Approximate values from a learned model for materials that may not exist (not simulated directly)

At the ML-r2SCAN with HSE06 band edges level, NbPt2 on SiGe(110) (remark: this method failed a lab check) shows a hole Schottky barrier of 0.3 eV.
At the ML-r2SCAN with HSE06 band edges level, MgAg on Si(111), with segregated F (remark: this method failed a lab check) shows a hole Schottky barrier of 0.5 eV.
At the ML-r2SCAN with HSE06 band edges level, the RhBi2/Si(001) interface, with segregated Be (remark: this method failed a lab check) shows a hole Schottky barrier of 0.4 eV.
At the ML-r2SCAN with HSE06 band edges level, the TiSb/diamond(001) interface (remark: this method failed a lab check) shows a hole Schottky barrier of 1.4 eV.